rhombohedral Sb(01-15)/orthorhombic RuSb₂(010) interface; ML-r2SCAN+rVV10 (remark: this method failed a lab check); W_sep: 0.9 J/m2
V₅Cr₄Mn (#123); ML-DFT-r2SCAN; predicted E_gap: 0.0 eV
orthorhombic Nb₂C(100)/rhombohedral InF₃(01-12) Schottky contact; ML-r2SCAN+rVV10 with HSE06 band edges (remark: this method failed a lab check); electron Schottky barrier: 0.3 eV
S solute in hcp Co at 900 K; ML-DFT-r2SCAN; free energy of solute segregation to grain boundaries: -0.9 eV
non-crystalline La₂₁.₉Nb₉.₆Si₃.₉O₆₄.₆; ML-r2SCAN+rVV10 (remark: a learned potential made the glass); formation energy E_f: -3.5 eV atom⁻¹
Tl₃NbO₄ (#13), Tl_Nb–Nb_Tl double antisite, charge: 0; ML-DFT-r2SCAN; formation energy of a close antisite pair: 2.5 eV
LiTlCeBr₆ (#163); ML-r2SCAN+rVV10; hole effective mass m_p*: 1.1 m_e
interface of In₀.₆₂₅Ga₀.₃₇₅As₀.₈₇₅Sb₀.₁₂₅ with GaSb, pseudomorphic on InP(001); ML-HSE06 + spin-orbit coupling (remark: this method failed a lab check); valence band offset of In₀.₆₂₅Ga₀.₃₇₅As₀.₈₇₅Sb₀.₁₂₅ with respect to GaSb: -0.6 eV
KGdTa₃Al₃O₁₄ (#64), (110) facet; ML-DFT-r2SCAN; surface energy γ: 1.2 J/m2
C(111) (diamond type) with a CuZn(110) overlayer; ML-r2SCAN+rVV10 with HSE06 band edges; electron Schottky barrier: 3.9 eV
AuBP (P2/m); ML-r2SCAN+rVV10; E_form: -0.1 eV atom⁻¹
Ca-terminated orthorhombic perovskite-type CaTiO₃(010) with an In(101) overlayer; ML-r2SCAN+rVV10 with HSE06 band edges; electron Schottky barrier: 0.7 eV
CdZnMn2Te4 (P-42m); ML-DFT-r2SCAN; predicted E_gap: 1.8 eV
Ca₂SnS₄ (#70); ML-DFT-r2SCAN; optical dielectric constant calculated with r2SCAN: 4.8
Y₂NiCuC₂ (#139); ML-DFT-r2SCAN (remark: without LO-TO splitting); highest optical phonon frequency at Γ: 855 cm^-1
V₂N (#60), (111) facet; ML-DFT-r2SCAN; DFT-r2SCAN adsorption energy of atomic hydrogen: -1.1 eV